Values estimated by a neural network (not simulated directly)

Crystal  Symmetry  System  Theory  Remark  Result
amorphous Hf55Al21Zr18Y6 oxide  -  -  ML-r2SCAN+rVV10  a learned potential made the glass  Young's modulus of elasticity 147 GPa
P-3m1 BaMg2P2(0001) on I-42d CuInTe2(110)  -  -  ML-r2SCAN+rVV10 with HSE06 band edges  -  VBO (BaMg2P2 relative to CuInTe2) -0.56 eV
AgAlSiO4  No. 33  F_O center  ML-r2SCAN with HSE06 band edges  further charges may be stable  (+/0) level relative to the valence band maximum 3.37 eV
PtBi on AlGaN2(0001)  -  -  ML-r2SCAN with HSE06 band edges  this method failed a lab check  Schottky barrier to the conduction band 1.63 eV